{"formula": "Na6GaRh2OF13", "sg": "Cc", "xc": "ML-HSE06", "predicted band gap [eV]": 3.76}
{"formula": "CoSnSe", "sg": "Pmn21", "xc": "ML-HSE06", "predicted band gap [eV]": 0.00}
{"formula": "KNa7Ca7Lu8MgH48", "sg": "P-6", "xc": "ML-HSE06", "predicted band gap [eV]": 4.08}
{"formula": "Ca2SnTe3", "sg": "Immm", "xc": "ML-G0W0 with spin-orbit coupling", "predicted band gap [eV]": 1.52}
{"formula": "Be4Sn5Bi6Te", "sg": "F-43m", "xc": "ML-HSEsol", "predicted band gap [eV]": 0.25}
{"formula": "Na2SeF6", "sg": "P31c", "xc": "ML-HSE06", "predicted band gap [eV]": 6.22}
{"formula": "BiAlF6", "sg": "R-3", "xc": "ML-HSE06", "predicted band gap [eV]": 6.90}
{"formula": "CsPuH2Br8", "sg": "P-1", "xc": "ML-HSE06", "predicted band gap [eV]": 1.66}
{"formula": "Ca3Zn8Ge3O17", "sg": "P61", "xc": "ML-DD-RSH-CAM with spin-orbit coupling", "predicted band gap [eV]": 5.73}
{"formula": "Ca2ZnSnO5", "sg": "Cmc21", "xc": "ML-HSE06", "predicted band gap [eV]": 3.69}
{"formula": "SrRhMoSc", "sg": "P2/m", "xc": "ML-HSE06", "predicted band gap [eV]": 0.00}
{"formula": "BiAgS2", "sg": "Pnma", "xc": "ML-HSE06 with spin-orbit coupling", "predicted band gap [eV]": 1.56}
{"formula": "GeF4", "sg": "I41/amd", "xc": "ML-HSE06", "predicted band gap [eV]": 6.88}
{"formula": "K3Np2PuTe6", "sg": "C2/m", "xc": "ML-HSE06", "predicted band gap [eV]": 1.47}
{"formula": "Sb2ZrTeO6", "sg": "R3", "xc": "an ML model of an optimally tuned hybrid with spin-orbit coupling", "predicted band gap [eV]": 3.81}
{"formula": "Cs3ZrFePoH7Os", "sg": "P21/c", "xc": "ML-HSE06", "predicted band gap [eV]": 2.10}
{"formula": "C4H9CdCl3N2O", "sg": "P21/c", "xc": "ML-HSE06", "predicted band gap [eV]": 5.47}
{"formula": "Hg3InBi4", "sg": "P-43m", "xc": "ML-HSE06", "predicted band gap [eV]": 0.00}
{"formula": "NaGdSrWO6", "sg": "P21/m", "xc": "ML-HSE06", "predicted band gap [eV]": 4.49}
{"formula": "NbNi2Te6", "sg": "C2/m", "xc": "ML-HSE06", "predicted band gap [eV]": 0.00}
{"formula": "GaZnIrGe2", "sg": "C2/m", "xc": "ML-HSE06", "predicted band gap [eV]": 0.00}
{"formula": "Na4TeBr2", "sg": "I-4m2", "xc": "ML-HSE06", "predicted band gap [eV]": 2.97}
{"formula": "Tl2Rh5O10", "sg": "Cmcm", "xc": "ML-HSE06", "predicted band gap [eV]": 0.00}
{"formula": "Ca2HfZrS6", "sg": "P-1", "xc": "ML-GW (G0W0 from r2SCAN)", "predicted band gap [eV]": 2.54}
{"formula": "Ca2In2S5", "sg": "P-3m1", "xc": "ML-HSE06", "predicted band gap [eV]": 1.73}
{"formula": "(S6)(Te3S3)", "sg": "R3", "xc": "ML-HSE06", "predicted band gap [eV]": 1.99}
{"formula": "BaTiAl2TeO8", "sg": "P-1", "xc": "ML-HSE06", "predicted band gap [eV]": 4.59}
{"formula": "MgTiSiO5", "sg": "C2/c", "xc": "ML-DD-r2SCANH", "predicted band gap [eV]": 5.71}
{"formula": "TlPbO3", "sg": "R-3", "xc": "ML-HSE06", "predicted band gap [eV]": 0.34}
{"formula": "In2TiF6", "sg": "P42/mnm", "xc": "ML-HSE06", "predicted band gap [eV]": 2.89}
{"formula": "ZnGa2S4", "sg": "P-3m1", "xc": "ML-HSE06", "predicted band gap [eV]": 1.31}
{"formula": "Zr2Pt5As", "sg": "P-43m", "xc": "ML-HSE06", "predicted band gap [eV]": 0.00}